The ML-estimated elastic stiffness c_12 of ZrMn lies near 50 GPa. Moreover, Fe7Co3Rh has an ML-estimated elastic constant C12 of 140 GPa.